Compound & Symmetry & Theory & Bulk resistivity at room temperature [uOhm cm] \\
\hline
orthorhombic HfSi & Pnma & ML-r²SCAN & 19 \\
tetragonal YPd$_2$Sn$_2$ & I4/mmm & ML-r²SCAN & 24 \\
TmNi4Ge & Cmmm & ML-r²SCAN & 16 \\
hexagonal BaPt$_2$Sn & P6$_3$/mmc & ML-r²SCAN & 20 \\
rhombohedral Cu$_6$Ni$_7$P$_5$ & R3m & ML-r²SCAN & 37 \\
trigonal Sn$_2$Ge & P-3 & ML-r²SCAN & 34 \\
orthorhombic Sr$_2$IrO$_3$ & Immm & ML-r²SCAN & 12 \\
orthorhombic Hf$_8$MgTi$_4$N$_{11}$ & Cmmm & ML-r²SCAN & 40 \\